ML estimates (not calculations):

When an In0.0625Al0.9375As0.6875P0.3125/Ge heterostructure, coherently strained to (110)-oriented Si0.21875Ge0.78125 is calculated with ML-HSE06 + SOC (remark: this method failed a lab check), the ΔEv (In0.0625Al0.9375As0.6875P0.3125 relative to Ge) is -1.34 eV.
We ran ML-HSE06 + SOC on Si0.28125Ge0.59375Sn0.125/Si0.5Ge0.5 on Ge(110) (remark: this method failed a lab check) and found that its ΔEv (Si0.28125Ge0.59375Sn0.125 relative to Si0.5Ge0.5) is 0.32 eV.